Estimates for ideal, clean interfaces

With ML-r2SCAN+rVV10, we obtain for Pt(001) on NiSi(210) (MnP structure) (remark: this method has passed no lab check, and failed one on pairs that react) a work of interfacial separation per unit area of 4.2 J/m^2.

With ML-r2SCAN+rVV10, we obtain for PaAs2 (001) (P4/nmm)/TaIrTe4 (001) (Pmn21) an interface separation energy of 0.57 J/m^2.